Machine-learning estimates, not calculations

baddeleyite-type hafnium oxide, Na-Fe pair (Naᵢ–Feᵢ); ML-predicted HSE06 hybrid DFT; pairing energy (n-type limit, E_F = E_c, positive means attraction) 0.35 eV